# Surrogate-model predictions for materials that may not exist

According to ML-r2SCAN meta-GGA, CCdGeO5 [C2/c] has a ΔHf of -1.48 eV atom⁻¹. According to ML-r2SCAN+rVV10, Ca2Mg2IrO2 [I4/mmm, No. 139] has a ΔHf of -1.92 eV atom⁻¹. At the ML-HSEsol level, AgGaRuO4 [I-4, No. 82] shows a ΔHf of -1.07 eV atom⁻¹. According to ML-r2SCAN meta-GGA, Tm3Mn3Al4CuAu12 [Cm, No. 8] has a ΔHf of -0.57 eV atom⁻¹. At the ML-r2SCAN+rVV10 level, Zn2Ta2O7 [P21/m] shows a ΔHf of -2.60 eV atom⁻¹. According to ML-r2SCAN+rVV10, Sc4GeTe4 [P21/m, No. 11] has a ΔHf of -1.33 eV atom⁻¹. At the ML-r2SCAN meta-GGA level, Ba3MoS5 [P21/m, No. 11] shows a ΔHf of -1.86 eV atom⁻¹. At the ML-r2SCAN meta-GGA level, Sc3Zn12In10Au2 [P6mm] shows a ΔHf of -0.21 eV atom⁻¹. According to ML-r2SCAN+rVV10, K4HgAs2 [R-3m] has a ΔHf of -0.56 eV atom⁻¹. At the ML-r2SCAN+D4 level, IrPO4 [P21/m, No. 11] shows a ΔHf of -1.60 eV atom⁻¹. According to ML-GGA-PBEsol, Y3GaTe2 [I4/mmm, No. 139] has a ΔHf of -1.14 eV atom⁻¹. At the ML-r2SCAN meta-GGA level, IrCoF5 [C2/c, No. 15] shows a ΔHf of -1.80 eV atom⁻¹. At the ML-r2SCAN+U level, Na2CoO3 [C2/m, No. 12] shows a ΔHf of -1.43 eV atom⁻¹. At the ML-r2SCAN meta-GGA level, Sr2Fe2O7 [Fd-3m] shows a ΔHf of -1.81 eV atom⁻¹. According to ML-r2SCAN meta-GGA, cesium calcium phosphate [P61, No. 169] has a ΔHf of -2.86 eV atom⁻¹. At the ML-r2SCAN+rVV10 level, RbLi2Sb [Pmmn] shows a ΔHf of -0.67 eV atom⁻¹.